Crystal; Space group; Method; Interband ε2 (5 eV)
BaSrAuAl; F-43m; ML-r²SCAN; 4.36
Ga4Cr5Fe; P4/mmm, tetragonal; ML-r²SCAN; 10.8